Surrogate-model predictions

## Im-3m Ra(100) on Pm-3m NdHg(110)
surrogate r2SCAN+rVV10 results
W_sep: 0.97 J/m2

## P63/mmc Sm(0001) on P63/mcm Hf5Si3(10-10)
surrogate r2SCAN+rVV10 results
W_sep: 2.93 J/m2

## rhombohedral Pd20Te7(01-12)/rhombohedral Ni3S2(01-12) stack
surrogate r2SCAN+rVV10 results
W_sep: 2.12 J/m2

## Fm-3m HoTe(100) on I-42m Ag2BaGeS4(001)
surrogate r2SCAN+rVV10 results
remark: this method failed a lab check: work of separation
W_sep: 0.77 J/m2

## trigonal Ti6O(0001)/rhombohedral SmSI(0001) stack
surrogate r2SCAN+rVV10 results
remark: this method failed a lab check: work of separation
W_sep: 1.03 J/m2

## cubic Xe(111)/rhombohedral GeSb2Te4(0001) stack
surrogate r2SCAN+rVV10 results
W_sep: 0.19 J/m2

## cubic ScRh3(111)/trigonal PtTe2(0001) stack
surrogate r2SCAN+rVV10 results
W_sep: 1.98 J/m2

## P4/mmm BaNb7O9(001) on Fm-3m CaSe(100)
surrogate r2SCAN+rVV10 results
remark: this method failed a lab check: work of separation
W_sep: 1.32 J/m2

## I4/mmm Hf3Te2(001) on Pa-3 FeS2(100)
surrogate r2SCAN+rVV10 results
remark: this method failed a lab check: work of separation
W_sep: 0.79 J/m2

## tetragonal ZnF2(110)/tetragonal MgF2(100) stack
surrogate r2SCAN+rVV10 results
W_sep: 0.83 J/m2

## orthorhombic Pd3Te2(110)/cubic Cu(111) stack
surrogate r2SCAN+rVV10 results
W_sep: 2.32 J/m2

## orthorhombic ZrO2(100)/cubic BeTe(100) stack
surrogate r2SCAN+rVV10 results
W_sep: 1.29 J/m2

## Pm-3m BaMoO3(111) on I41/amd BaCu2O2(100)
surrogate r2SCAN+rVV10 results
remark: this method failed a lab check: work of separation
W_sep: 1.61 J/m2

## cubic MgS(100)/tetragonal ZrO2(100) stack
surrogate r2SCAN+rVV10 results
W_sep: 0.85 J/m2

## cubic Mg2Sn(110)/tetragonal AgInS2(110) stack
surrogate r2SCAN+rVV10 results
W_sep: 0.99 J/m2

## tetragonal Ti2N(110)/monoclinic TaSb2(10-1) stack
surrogate r2SCAN+rVV10 results
W_sep: 2.96 J/m2